- C10H8O8W (C2/c): ML-r²SCAN+rVV10 elastic constant C$_{12}$ 11 GPa
- Na$_{4}$Tl$_{4}$SO$_{7}$ (P2, monoclinic): ML-DFT-r2SCAN elastic constant C$_{12}$ 30 GPa
- rubidium lithium selenide (RbLiSe) (P4/nmm, tetragonal): ML-DFT-r2SCAN elastic constant C$_{12}$ 12 GPa
- Sr-Pd-Al-In compound SrPd$_{4}$AlIn$_{2}$ (R$\bar{3}$m, rhombohedral): ML-DFT-r2SCAN elastic constant C$_{12}$ 77 GPa
- Ba-Rh-Ag-Bi compound Ba$_{2}$Rh$_{3}$AgBi$_{4}$ (P$\bar{4}$m2, tetragonal): ML-r²SCAN+rVV10 elastic constant C$_{12}$ 53 GPa
- KTl$_{3}$Ga$_{4}$Cu$_{4}$F$_{24}$ (P$\bar{3}$, trigonal): ML-r²SCAN+U elastic constant C$_{12}$ 32 GPa
- Sc$_{2}$SeS$_{2}$ (C2/c, monoclinic): ML-r²SCAN+rVV10 elastic constant C$_{12}$ 33 GPa
- copper gallium sulfide (Cu$_{2}$GaS$_{3}$) (Cc, monoclinic): ML-DFT-r2SCAN elastic constant C$_{12}$ 66 GPa
- hafnium titanium chromium germanide (HfTi$_{4}$Cr$_{6}$Ge$_{2}$) (P3, trigonal): ML-DFT-r2SCAN elastic constant C$_{12}$ 58 GPa
- SnPBS$_{4}$ (P2$_{1}$, monoclinic): ML-r²SCAN+rVV10 and r²SCAN elastic constant C$_{12}$ 12 GPa
- Mg-Ti-Mo-Zn compound MgTiMoZn (P4mm, tetragonal): ML-DFT-r2SCAN elastic constant C$_{12}$ 71 GPa
- Ca$_{2}$LaSc$_{2}$PaGa$_{2}$O$_{12}$ (R3, rhombohedral): ML-DFT-r2SCAN elastic constant C$_{12}$ 132 GPa
- sodium niobium oxide (Na$_{8}$NbO$_{6}$) (P$\bar{1}$, triclinic): ML-DFT-r2SCAN elastic constant C$_{12}$ 33 GPa
- Nd4Sb3O4 (Amm2): ML-DFT-r2SCAN elastic constant C$_{12}$ 58 GPa
- Zr$_{2}$Be$_{4}$Fe$_{4}$Rh$_{3}$Au$_{3}$ (Pmmm, orthorhombic): ML-DFT-r2SCAN elastic constant C$_{12}$ 131 GPa
- Sr-Pa-V-Sn compound Sr$_{9}$PaV$_{6}$Sn$_{18}$ (P321, trigonal): ML-DFT-r2SCAN elastic constant C$_{12}$ 28 GPa
- Ag-Pd compound Ag$_{4}$Pd$_{3}$ (I4/mmm, tetragonal): ML-DFT-r2SCAN elastic constant C$_{12}$ 83 GPa
- lead vanadium oxide (Pb$_{2}$VO$_{5}$) (I4$_{1}$/amd, tetragonal): ML-r²SCAN+U elastic constant C$_{12}$ 49 GPa
- Ra$_{2}$Nb$_{2}$SO$_{10}$ (Pbca, orthorhombic): ML-DFT-r2SCAN elastic constant C$_{12}$ 47 GPa
- calcium magnesium titanium oxide (CaMgTi$_{28}$O$_{50}$) (C2/c, monoclinic): ML-r²SCAN+U elastic constant C$_{12}$ 133 GPa
- lanthanum nickel platinum arsenide (La$_{2}$Ni$_{3}$PtAs$_{4}$) (P$\bar{4}$m2, tetragonal): ML-DFT-r2SCAN elastic constant C$_{12}$ 86 GPa
- lanthanum molybdenum arsenide (La$_{2}$MoAs$_{3}$) (Immm, orthorhombic): ML-DFT-r2SCAN elastic constant C$_{12}$ 43 GPa
- SmBi2O4Br (C2/c): ML-DFT-r2SCAN elastic constant C$_{12}$ 65 GPa
- AgBe4VO7 (P6_3mc): ML-DFT-r2SCAN elastic constant C$_{12}$ 134 GPa